- Ba3MnNb2O9 (#63), at T = 300 K: ML-r2SCAN+U isotopically pure lattice thermal conductivity 2.95 W m⁻¹ K⁻¹
- Mg2PdO4 (#74), at T = 300 K: ML-r2SCAN isotopically pure lattice thermal conductivity 37 W m⁻¹ K⁻¹
- Ba2Ag4Bi3Au9S22 (#115): ML-r2SCAN+rVV10 average LTC at 300 K excluding isotope scattering, from r2SCAN Boltzmann transport calculations 0.73 W m⁻¹ K⁻¹
- Ca2Ag3SbO6 (C2/m), at 300 K: ML-r2SCAN isotopically pure lattice thermal conductivity 9.1 W m⁻¹ K⁻¹
- CaTiO3 (#160): ML-r2SCAN average LTC at 300 K excluding isotope scattering, from r2SCAN Boltzmann transport calculations 5.6 W m⁻¹ K⁻¹
- MgGaSe2S (#164), at T = 300 K: ML-r2SCAN+rVV10 isotopically pure lattice thermal conductivity 8.0 W m⁻¹ K⁻¹
- Ag2BeSnSe4 (I-4), temperature: 300: ML-r2SCAN average LTC at 300 K excluding isotope scattering, from r2SCAN Boltzmann transport calculations 0.75 W m⁻¹ K⁻¹
- RbK2Mg3H9 (#166), temperature: 300: ML-r2SCAN average LTC at 300 K excluding isotope scattering, from r2SCAN Boltzmann transport calculations 6.1 W m⁻¹ K⁻¹
- KBaBiMoO7 (#40): ML-r2SCAN average LTC at 300 K excluding isotope scattering, from r2SCAN Boltzmann transport calculations 1.42 W m⁻¹ K⁻¹
- Mn9Te3S4O2 (#1): ML-r2SCAN average LTC at 300 K excluding isotope scattering, from r2SCAN Boltzmann transport calculations 1.51 W m⁻¹ K⁻¹
- SrSO3 (#14): ML-r2SCAN average LTC at 300 K excluding isotope scattering, from r2SCAN Boltzmann transport calculations 2.50 W m⁻¹ K⁻¹
- GeNi(BO3)2 (#148), at T = 300 K: ML-r2SCAN+U isotopically pure lattice thermal conductivity 22.2 W m⁻¹ K⁻¹
- AgCaF6 (#2), at T = 300 K: ML-r2SCAN isotopically pure lattice thermal conductivity 2.31 W m⁻¹ K⁻¹
- MgAl2C2 (#164): ML-r2SCAN+rVV10 average LTC at 300 K excluding isotope scattering, from r2SCAN Boltzmann transport calculations 20.9 W m⁻¹ K⁻¹
- Al2Rh4O9 (#150), temperature: 300: ML-r2SCAN average LTC at 300 K excluding isotope scattering, from r2SCAN Boltzmann transport calculations 24.7 W m⁻¹ K⁻¹
- Cs2CeAg2S4 (C2/m), at 300 K: ML-r2SCAN+rVV10 isotopically pure lattice thermal conductivity 1.15 W m⁻¹ K⁻¹
- Na3Sr2PaTe6 (#12), at T = 300 K: ML-r2SCAN+rVV10 isotopically pure lattice thermal conductivity 1.43 W m⁻¹ K⁻¹
- NaMgPO4 (#14), at T = 300 K: ML-r2SCAN+U isotopically pure lattice thermal conductivity 1.97 W m⁻¹ K⁻¹
- ZnSO3 (#62), at T = 300 K: ML-r2SCAN isotopically pure lattice thermal conductivity 1.93 W m⁻¹ K⁻¹
- NASICON-type NaTi2(PO4)3, at T = 300 K: ML-r2SCAN isotopically pure lattice thermal conductivity 2.19 W m⁻¹ K⁻¹
- AgTaV2O7 (#5), at T = 300 K: ML-r2SCAN+U isotopically pure lattice thermal conductivity 1.57 W m⁻¹ K⁻¹
- Pb26BeS27 (#44), at T = 300 K: ML-r2SCAN+rVV10 isotopically pure lattice thermal conductivity 0.84 W m⁻¹ K⁻¹
- RaMgTe2 (#122), at T = 300 K: ML-r2SCAN+rVV10 isotopically pure lattice thermal conductivity 0.73 W m⁻¹ K⁻¹
- CaBiTaO5 (P21/c), at 300 K: ML-r2SCAN isotopically pure lattice thermal conductivity 2.02 W m⁻¹ K⁻¹